# Predictions of a model fitted to DFT for real and hypothetical materials

We ran an ML model of a dielectric-dependent hybrid+SOC on the interface of K0.5Ag0.5NbO3 with KTaO3, coherently strained to (001)-oriented Sr0.5Pb0.5TiO3 (remark: this method failed a lab check) and found that its hole barrier from the first layer into the second is 0.62 eV.
We ran ML-r2SCAN with HSE06's shift on non-crystalline Nb15S18Se44Si23 (remark: a learned potential made the glass; this method failed a lab check) and found that its estimated Tauc gap is 1.75 eV.
We ran ML-HSE06 on trigonal barium metatantalate (space group #162) (remark: without LO-TO splitting) and found that its highest zone-center phonon frequency is 771 cm-1.
When non-crystalline As21In39Sb40 is calculated with ML-r2SCAN+rVV10 (remark: a learned potential made the glass), the formation energy is -0.08 eV/atom.
When rhombohedral Ce2Ge3MgPt2 (space group #161) is calculated with ML-r2SCAN, the plasma frequency is 1.67 eV.
We ran ML-r2SCAN+D3 on non-crystalline S65Si35 (remark: a learned potential made the glass) and found that its estimated gap without tail states is 3.07 eV.
When Sr2AlGe (space group Amm2) is calculated with ML-PBEsol, the phonon-limited resistivity at 300 K is 77 μΩ cm.
When Mn2PS4(SH) (space group Pnma) is calculated with ML-r2SCAN+U, the mean electron effective mass is 1.96 m_e.
When the Si (111)/YRh interface is calculated with ML-r2SCAN, the interface energy is -0.47 J/m².
We ran ML-r2SCAN+rVV10 on the Sc (0001)–Ta-terminated TaN (0001) (tungsten carbide type) interface (remark: this method failed a lab check) and found that its work of separation is 4.07 J/m².
We ran ML-r2SCAN on tetragonal Ga2S4Se (space group #132) and found that its electronic permittivity by r2SCAN is 6.72.
When tetragonal Au4Cd6Ni3Sc8Zn3 (space group #123) is calculated with ML-r2SCAN, the estimated band gap is 0.00 eV.
We ran ML-r2SCAN with HSE06 band edges on the diamond (110)/ScH2 interface (remark: this method failed a lab check) and found that its electron barrier is 4.31 eV.
When bilayer BeBr2 is calculated with ML-r2SCAN+rVV10 (remark: this method failed a lab check), the work of separation is 0.162 J/m².
We ran ML-r2SCAN on non-crystalline In0.75Sr0.25O1.375 (remark: a learned potential made the glass) and found that its static dielectric constant is 14.9.
We ran ML-r2SCAN+rVV10 with HSE06 band edges on cubic ZnS (100) covered by δ-NbN (100), fit 2 (remark: this method failed a lab check) and found that its electron barrier is 0.96 eV.